Q: What does ML-DFT-r2SCAN give for orthorhombic MgCo5Al6 (Fddd)?
A: The root-mean-square Fermi velocity is 4.10 ×10⁵ m/s.

Q: What does ML-DFT-r2SCAN give for the (10-10) surface of Zn2GeF6 (P-31m)?
A: The predicted surface band gap is 3.80 eV.